Estimates for ideal, clean interfaces

According to estimated r2SCAN+rVV10, I4/mmm Gd2BiO2(001) grown on Pnma Ir2Si(010) has a W_sep of 3.37 J m⁻².

According to estimated r2SCAN+rVV10, Pnma SrNbO3(010) grown on P4/nmm zirconium silicon sulfide (001) has a W_sep of 1.35 J m⁻².

At the estimated r2SCAN+rVV10 level, R-3m KDyS2(10-14) on R-3m RbYS2(10-14) shows a W_sep of 1.07 J m⁻².

According to estimated r2SCAN+rVV10, I-42m Cu2HgSiTe4(001) on F-43m ZnTe(100) has a W_sep of 0.8 J m⁻².

At the estimated r2SCAN+rVV10 level, I4/mmm zirconium trialuminide (001) grown on P63/mmc nickel antimonide (10-11) shows a W_sep of 3.35 J m⁻².

At the estimated r2SCAN+rVV10 level, P21/m hafnium trisulfide (001) grown on Fm-3m sodium telluride (111) shows a W_sep of 0.25 J m⁻².

According to estimated r2SCAN+rVV10, Pm-3m CuAu3(111) grown on I4/mmm Ba2ZrO4(001) (remark: this method failed a lab check: work of separation) has a W_sep of 0.83 J m⁻².

At the estimated r2SCAN+rVV10 level, Pnna bismuth tantalate (010) grown on Fd-3m magnesium orthogermanate (111) shows a W_sep of 1.97 J m⁻².

According to estimated r2SCAN+rVV10, I4/mmm tungsten disilicide (101) grown on Cmcm zirconium disilicide (021) has a W_sep of 2.78 J m⁻².

At the estimated r2SCAN+rVV10 level, P4/mbm Nb3B2(100) on R-3c AlF3(11-20) (remark: this method failed a lab check: work of separation) shows a W_sep of 0.91 J m⁻².

According to estimated r2SCAN+rVV10, chromium(110) in contact with lanthanum indate (010) (remark: this method failed a lab check: a work of adhesion's change between two substrates) has a W_sep of 3.03 J m⁻².

At the estimated r2SCAN+rVV10 level, Pm-3m FeCo(110) grown on Fddd scandium(III) selenide (001) (remark: this method failed a lab check: work of separation) shows a W_sep of 1.43 J m⁻².

At the estimated r2SCAN+rVV10 level, Im-3m tungsten(110) grown on P-62m tantalum nitride (10-10) shows a W_sep of 4.73 J m⁻².

According to estimated r2SCAN+rVV10, zinc(0001) in contact with Co-ended cobalt monosilicide (111) (remark: this method has passed no lab check, and failed one on pairs that react) has a W_sep of 2.05 J m⁻².

At the estimated r2SCAN+rVV10 level, P63/mmc vanadium aluminum carbide (0001) grown on I4/mcm Pt3Ge(101) shows a W_sep of 5.39 J m⁻².

At the estimated r2SCAN+rVV10 level, Pm-3n Mo3Ga(110) grown on P63/mmc osmium(0001) shows a W_sep of 5.18 J m⁻².